Estimated by a model fitted to DFT

Task: estimate the ML-predicted r²SCAN+rVV10 result for R-3 TiNb3O6(10-11) on I-42d CuInS2(110).
Answer: ideal work of separation 1 J m-2

Q: What does ML-predicted r²SCAN+rVV10 give for I4/mmm In(001) on Fd-3m ZnGa2O4(110) (remark: this method failed a lab check: work of separation)?
A: The ideal work of separation is 1.06 J m-2.